Machine-learning estimates, not calculations

crystal  method  remark  result
AuSn (10-11)/Al (110) junction  ML-predicted r2SCAN+rVV10  -  work of separation per unit area 2.02 J m-2
Hf5Ge3 (10-10)/Ti2InN (0001) junction  ML-predicted r2SCAN+rVV10  -  work of separation per unit area 4.3 J m-2
Fd-3m LaRu2(100) on P6/mmm HfB2(11-20)  ML-predicted r2SCAN+rVV10  -  work of separation per unit area 4.29 J m-2
Ta (110) on B-terminated TiB2 (0001)  ML-predicted r2SCAN+rVV10  this method has passed no lab check, and failed one on pairs that react  interface separation energy 7.42 J m-2
NbP (101)/SnSe2 (0001) junction  ML-predicted r2SCAN+rVV10  this method failed a lab check: work of separation  work of separation per unit area 1.97 J m-2
CuAu3 (110)/Fe (110) junction  ML-predicted r2SCAN+rVV10  -  work of separation per unit area 3.32 J m-2
P63/mmc Ti3Al(10-10) on I4/mmm ZrH2(101)  ML-predicted r2SCAN+rVV10  -  work of separation per unit area 2.99 J m-2
Fm-3m ScSb(100) on P63/mmc Co(0001)  ML-predicted r2SCAN+rVV10  -  work of separation per unit area 2.43 J m-2
Ti2O3 (01-12)/YPt2 (110) junction  ML-predicted r2SCAN+rVV10  -  work of separation per unit area 2.14 J m-2
Ni3B (011)/β-W (100) junction  ML-predicted r2SCAN+rVV10  -  work of separation per unit area 5.37 J m-2
Pm-3m HfRu(100) on Pnna GeAsSe(001)  ML-predicted r2SCAN+rVV10  this method failed a lab check: work of separation  work of separation per unit area 2.74 J m-2
TaNi3 (010)/LaN (100) junction  ML-predicted r2SCAN+rVV10  this method failed a lab check: work of separation  work of separation per unit area 2.5 J m-2
β-W (100)/ZrH2 (101) junction  ML-predicted r2SCAN+rVV10  -  work of separation per unit area 3.57 J m-2
ferroelectric orthorhombic HfO2 (100)/wurtzite CuI (11-20) junction  ML-predicted r2SCAN+rVV10  -  work of separation per unit area 0.36 J m-2
ZnSnSb2 (100)/AlGaAs2 (001) [zincblende (100)] junction  ML-predicted r2SCAN+rVV10  -  work of separation per unit area 0.69 J m-2
Cmcm Hf3AlN(001) on Cmcm CaSO4(001)  ML-predicted r2SCAN+rVV10  this method failed a lab check: work of separation  work of separation per unit area 0.78 J m-2